Estimates, from a fitted model

# ML-estimated band gap [eV]; ML-estimated volume per atom [Å³]; ML-estimated thermal conductivity [W/(cm K)]; ML-estimated ΔH_f [eV atom⁻¹]; ML-estimated Debye temperature Θ_D [kelvin]
Ni2Ca3N4 | 0.72 14.66 0.055 -0.67 422
Be0.7Mn0.3SiN2 (Pna21) | 4.6 9.44 0.144 -1.28 922
HgCs4P3Se7 | 2.1 33.9 0.00408 -0.79 124
Ir0.67Se1.98S0.02 | 0.70 19.73 0.0359 -0.39 269
SnRbS3 | 2.3 28.1 0.0113 -0.86 186
Pr0.8La1.2Ga0.33SbS5 | 1.8 23.9 0.0071 -1.63 266
Cs2AgBi0.2Sb0.8Br6 (Fm-3m) | 2.1 35.8 0.00360 -1.23 138
Si3Al5N | 1.0 16.42 0.080 -0.24 527
ScLiSe2 | 2.2 20.8 0.0261 -1.80 302
NbGdSr2O6 | 4.0 14.25 0.0225 -3.37 427
nickel metasilicate (Pmma) | 4.6 10.71 0.069 -2.36 574
Al0.3Ga0.7P | 2.4 20.3 0.297 -0.60 457
KCu1.9Pt0.1Cl3 | 3.2 23.7 0.00420 -1.19 179
Li0.07K0.93F (Fm-3m) | 10.4 18.48 0.0361 -2.96 332
Sr2YTaO5.94S0.06 | 4.4 14.15 0.0274 -3.49 447
Gd3N20 | 4.2 14.04 0.0315 0.00 297
Rb0.92Cs0.08PPbO4 | 4.3 17.00 0.0112 -2.22 238
Rb2Sb2Se5Cu2 | 1.3 28.2 0.0061 -0.59 168
Ca6Cd2P5Cl3O19 | 5.6 13.67 0.0162 -2.88 432
YAsP | 0.69 21.1 0.0255 -1.12 349
Pb2Ga3YO8 | 3.6 15.09 0.0179 -2.19 312
PbK6O5 | 2.3 19.70 0.0159 -1.44 270
BaNb2Sb2O9 (Cmc21) | 3.4 14.29 0.0132 -2.49 355
Tl0.93In0.9Sn0.07Se2 | 1.6 28.0 0.00468 -0.56 149